Approximate values from a learned model (not first-principles results):

1. MgAl–hafnium oxide interface: ML-r2SCAN meta-GGA (remark: a learned potential made the glass; this method failed a lab check) effective work function 3.30 eV
2. tantalum gallium oxide glass (Ta0.68Ga0.32O2.18): ML-r2SCAN meta-GGA (remark: a learned potential made the glass) static dielectric constant 14.8
3. BaSr3Cu2H12O12 in P21/c, neutral O vacancy (V_{O}), O-rich: ML-r2SCAN meta-GGA formation energy 2.69 eV
4. In0.375Ga0.625As0.5625Sb0.4375/Al0.5In0.5As0.375P0.625 on InP(001): ML-HSE06 with spin–orbit coupling (remark: this method failed a lab check) electron barrier from the first layer into the second 0.46 eV